Estimates, from a fitted model

# ML-estimated highest phonon frequency [cm⁻¹]; ML-estimated enthalpy of formation [eV/atom]; ML-estimated linear expansion coefficient [×10⁻⁶ K⁻¹]
Sr2GaSbO6: 800, -2.6, 9.9
Mn2In5AgSb2Te13: 190, -0.34, 14.9
Ca4VB8SbO21: 1400, -2.8, 9.5
Cs0.15K0.85F: 220, -2.9, 33.2
BaSb2Se2: 190, -1.0, 17.2
Na3SbTe3: 190, -0.72, 29.5
NaLaNiS2O3: 740, -1.9, 15.1
Ca2AgIO6: 700, -1.7, 14.7
MnGaF5H4O1.8C0.2: 2300, -2.1, 16.7
Rb3LaF6: 390, -3.5, 24.7
Dy2RuSi2: 370, -0.9, 10.1
Zn3Fe4Sb6O24: 800, -1.7, 7.0
CaIr0.52Rh0.48O3: 670, -2.0, 9.8
TlLaSe2 (R-3m): 150, -1.6, 14.4
KCrSi2O6: 1100, -2.8, 9.5
Tl3AsO3 (P63/m): 650, -1.0, 22.6
MgAg2WO5 (#15): 830, -1.7, 11.2
Y4Si3: 330, -0.8, 10.9
ZnAs2N4: 960, 0.11, 7.8
CrPMoO7: 1200, -2.3, 5.5
Rb3Pb2Br9: 180, -1.4, 34.8
Sr3MnNiO6: 630, -2.5, 12.1
K7Re3H28: 2000, -0.26, 37.7
CdY2O4: 590, -3.2, 7.6
AuCeIn2: 160, -0.63, 16.6
V2Se3: 300, -0.9, 13.4
SnMoO4: 770, -1.9, 5.1
ClHOSr: 2500, -2.4, 19.6
Ca2CuWO6: 870, -2.5, 10.7
TiH5N5I3: 2900, -0.23, 27.9
CsLiMo0.94S0.06O4: 990, -2.2, 27.0
K13OsO6: 330, -1.1, 30.4